Learned estimates of DFT results for possibly hypothetical materials:

[ML-r2SCAN+rVV10] Mo(110)/LiF(001) stack: equilibrium interface separation deq = 2.74 Å
[ML-r²SCAN] Sr2YBi4Sn3 (space group P-4m2): ρλ product along the best axis = 19.1 ×10⁻¹⁶ Ω m²
[ML-r2SCAN+U+rVV10] F5OsSe2 (space group P-1): predicted minimum direct band gap = 0.86 eV
[ML-r2SCAN+U] F6VZn (space group R-3), T = 300 K: lattice thermal conductivity κL for 100 nm grains = 3.11 W/m·K